ML estimates for materials that may not exist (not simulated directly).

Formula & Space group & Method & Result \\
\hline
Ca2CoNi4BiO12 & P-6m2 & ML-r²SCAN+U & lowest plasma frequency 0.74 eV \\
BaMg$_{2}$P$_{2}$ (0001)/B$_{6}$P (0001) interface, lattice match 3 & - & ML-r²SCAN+rVV10 & interface dipole -2.33 eV \\